Neural-network predictions for materials that may not exist (not calculations)

Task: estimate the ML-r²SCAN+U result for MgNi₁₅Sn₈O₃₂ in C2/m.
Answer: shear modulus of elasticity 80 GPa

Q: What does ML-r2SCAN give for LiScP in P6̄2m?
A: The formation energy from the elements is -1.1 eV/atom.